ML-r²SCAN predicts that NdYO₂(O₂) (Cm, no. 8) (remark: 4f levels left out) has an estimated least direct gap of 4.45 eV.
ML-HSE06 predicts that Au₂(Se₂S₅)(SeS₃)₂ (C2/c, no. 15) has an estimated least direct gap of 1.88 eV.
ML-r2SCAN+U predicts that CsV₃Fe₂MoH₂O₁₂ (P1̄, no. 2) has an estimated least direct gap of 1.21 eV.
ML-r2SCAN+U gives Y₃FeO₆ (I4̄m2, no. 119) an estimated least direct gap of 3.06 eV.
ML-HSE06 gives K₂SnO₂ (P1̄, no. 2) an estimated least direct gap of 2.60 eV.
ML-HSE06 predicts that Rb₂MgTiSe₄ (Fddd, no. 70) has an estimated least direct gap of 2.86 eV.
ML-r2SCAN+U gives K₄CoO₄ (P1̄, no. 2) an estimated least direct gap of 2.16 eV.
ML-r²SCAN predicts that CdZn₄Be₃Se₈ (P1, no. 1) has an estimated least direct gap of 2.59 eV.
ML-HSE06 gives Ga2CO (P-4m2) an estimated least direct gap of 1.62 eV.
ML-r2SCAN+rVV10 predicts that TaB₅H₁₀C₅O₃ (P1̄, no. 2) has an estimated least direct gap of 2.88 eV.
ML-HSE06 predicts that KLi₂Bi₃Te₃S₃ (C2/m, no. 12) has an estimated least direct gap of 1.68 eV.
ML-HSE06 predicts that AcNiTcO6 (P312) has an estimated least direct gap of 1.47 eV.
ML-r²SCAN predicts that ordered RbGeTa₀.₂₅Nb₀.₇₅O₅ (P2₁, no. 4) has an estimated least direct gap of 3.77 eV.
ML-r2SCAN+D4 gives YAgHfTe₄ (P2₁/m, no. 11) an estimated least direct gap of 0.55 eV.
ML-r2SCAN+U predicts that Ni₂MnGeO₆ (P6₃/mcm, no. 193) has an estimated least direct gap of 1.76 eV.
ML-r²SCAN gives AuIrS2 (R-3m) an estimated least direct gap of 1.64 eV.
ML-HSE06 gives TaV₂Fe₃O₁₂ (R3̄m, no. 166) an estimated least direct gap of 3.23 eV.
ML-HSE06 predicts that Sr₂ScO₃Cl (P4̄2₁m, no. 113) has an estimated least direct gap of 5.62 eV.
ML-HSE06 gives CsPSeS₂ (Immm, no. 71) an estimated least direct gap of 2.54 eV.
ML-r2SCAN+U gives KCuF3 (P2/c) an estimated least direct gap of 2.60 eV.
ML-HSE06 gives K2CaBr2Cl2 (Ama2) an estimated least direct gap of 6.06 eV.
ML-r²SCAN gives Ca₂Ni₂TeIrO₁₀ (P2₁/c, no. 14) an estimated least direct gap of 0.34 eV.
ML-r2SCAN+rVV10 predicts that BiAlO2(SeO3) (C2/m) has an estimated least direct gap of 3.44 eV.
ML-HSE06 gives ordered Hg₀.₅Zn₀.₅Te (P4̄m2, no. 115) an estimated least direct gap of 0.96 eV.
ML-r2SCAN+U gives CrTi₄O₈ (C2/m, no. 12) an estimated least direct gap of 0.54 eV.
ML-r²SCAN predicts that CaAlP₇O₂₀ (C2/c, no. 15) has an estimated least direct gap of 6.24 eV.
ML-HSE06 gives CaThO₂S (P3̄m1, no. 164) an estimated least direct gap of 4.45 eV.
ML-HSE06 predicts that CdCo₂SnO₆ (R3, no. 146) has an estimated least direct gap of 3.51 eV.
ML-r²SCAN predicts that RbCu₂Sc₃Se₆ (C2/m, no. 12) has an estimated least direct gap of 1.07 eV.
ML-r²SCAN predicts that Ca₈Cd₇As₆S₆ (Cm, no. 8) has an estimated least direct gap of 1.16 eV.
ML-r²SCAN gives Sr₃Sc₂MoO₉ (C2/m, no. 12) an estimated least direct gap of 2.20 eV.
ML-r²SCAN predicts that BiSbO₂S (P2₁, no. 4) has an estimated least direct gap of 2.25 eV.